These calculated values have been blurred a little, so none is exact.

If you need the pairing energy (> 0 is attractive) for neutral pair from neutral constituents for a F substitutional on N complexed with a Sc substitutional on Ga (F_N–Sc_Ga) in gallium(III) nitride, approximate HSE06 hybrid DFT gives about 0.37 eV.
If you need the relative energy when substituting for Ge in the first Ge atomic layer (main interface site = 0) for Bi replacing Ge or Si at the interface between Ge and the Si(001) substrate (1.69×10¹⁴ cm⁻²), approximate r2SCAN meta-GGA gives about 0.0 eV.
In this work, the pairing energy (> 0 is attractive) for neutral pair from neutral constituents for Be on Ga's site next to Be on Ga's site in zinc-blende GaAs (F-43m) at the approximate HSE06 hybrid DFT level is 0.42 eV.
Approximate r2SCAN+rVV10 | the NbC(100)/PdS₂ monolayer junction | rigid work of separation | about 1.5 J/m2
Estimated interfacial segregation energy relative to bulk In₀.₅Ga₀.₅As for substitutional Ge on the Ga or In site at the In₀.₅Ga₀.₅As/InP(001) heterointerface (0.72×10¹⁴ cm⁻²) (approximate r2SCAN meta-GGA): 0.09 eV.
Entry for Sr on Hf's site next to Ta on Hf's site in monoclinic HfO2 (P21/c) (remark: the host may rearrange around Sr_Hf–Ta_Hf(+1)): approximate r2SCAN meta-GGA E(+1/0) - E_VBM = 0.05 eV.
Next is Mo-doped Au at 900 K, where approximate r2SCAN meta-GGA puts the grain boundary segregation free energy at -0.1 eV.
Here the E_seg relative to the bulk for Ga for Ge in plane 5 (site 3, with 1 Ge and 3 Si as neighbours) at a contact of amorphous Ti0.50(Si,Ge)0.50 on Si0.5Ge0.5, sample 4 is given by approximate HSE06+SOC as about -0.4 eV.
According to approximate r2SCAN meta-GGA, the barrier to migration along, but not necessarily only along, [1 0 1] for migration of the Ti_Ni–V_Ni pair in fluorite-type nickel disilicide (Fm3̄m) (remark: In r2SCAN the search met a form with two or more host atoms on other elements' sites, 1.3 eV under the path's top; The r2SCAN search in 96 sites also met a path whose top is at only about 2.2 eV) equals 3.1 eV.
For As on Ge's site next to a vacancy of O in rutile GeO2 (P42/mnm), approximate r2SCAN meta-GGA gives the pairing energy (> 0 is attractive) for (As_Ge-V_O)⁻¹ from As_Ge⁻¹ + V_O⁰ as 1.79 eV.
For the Ga₀.₈₇₅Al₀.₁₂₅Sb/GaSb heterojunction, coherently strained to (001)-oriented GaSb, approximate HSE06+SOC gives the conduction-band offset (second layer minus the first layer) as about -0.02 eV.
We consider Al in a void of the film (site 1, with 2 Ti and 6 Si as neighbours) at a contact of amorphous Ti0.50Si0.50 on Si, wide sample 3, for which the approximate HSE06 (VASP, unrelaxed) change in n-type Schottky barrier height is -0.1 eV.
Density functional theory with approximate HSE06 (Ansatz, unrelaxed) puts the change in n-type Schottky barrier height for Se_Si at the a-Ti₀.₅₀Si₀.₅₀/Si contact (sample 14, plane 1, site 2, neighbours: 4 Ti, 3 Si) at about 0.12 eV.
This section concerns a C substitutional on O complexed with a Li substitutional on Ga (C_O–Li_Ga) in monoclinic gallium(III) oxide (remark: C_O–Li_Ga(0) has rearranged away from the named sites), whose pairing energy (> 0 is attractive) for neutral pair from neutral constituents in approximate HSE06 hybrid DFT is about 3.75 eV.
The approximate r2SCAN meta-GGA functional places the highest transition-state energy among solute hops for migration of the Cl_O–V_O pair in corundum aluminum oxide (R3̄c, +3 charge state) at 1.10 eV.
Method: approximate r2SCAN (VASP, on a learned potential's structure, cutoff ev: 450, mesh ang: 45); property: E_seg per defect; structure: a Σ5(210) grain boundary in Cu with C at interstitial site 3 (2-fold supercell); value: -0.9 eV.
For Si in Co at 700 K, the grain boundary segregation free energy expected from approximate r2SCAN meta-GGA is about -0.30 eV.
